A fitted model's guesses for real and hypothetical materials (not simulated directly)

When a Sn-site vacancy in orthorhombic Mg1 Se5 Sn2 (space group Cmcm) is calculated with ML-HSE (remark: further charges may be stable), the (+/0) charge transition level above the VBM is 0.4 eV. When Ti4Al6FePt (space group Cmmm) is calculated with ML-r²SCAN, the plasma frequency ωp is 2.5 eV. When the interface between Ta0.7Ti0.3O2.35 and 4H-SiC is calculated with ML-r2SCAN with hybrid band edges (remark: a learned potential made the glass; this method failed a lab check), the CBO (Ta0.7Ti0.3O2.35 relative to 4H-SiC) is 0.1 eV. When Tb2CuB8O16 (space group P21/c) is calculated with ML-r²SCAN, the E_f is -2.8 eV per atom. We ran ML-HSE on CuS (space group P63/mmc) and found that its estimated E_gap is 0.0 eV. We ran ML-r²SCAN on monoclinic Ge1 In2 Pt1 S5 (space group P2_1) and found that its high-frequency dielectric constant ε∞ (r2SCAN) is 9. We ran ML-PBEsol + spin-orbit coupling on orthorhombic As1 Co1 Fe13 Hf1 Ni3 (space group Ima2) and found that its electron-phonon resistivity at 300 K is 43 μΩ cm. We ran ML-r2SCAN+rVV10 on Si–Mg–O–N glass (34.7 at.% Si, 3.4 at.% Mg, 40.2 at.% O and 21.7 at.% N) (remark: a learned potential made the glass) and found that its density ρ is 2.6 g/cm3.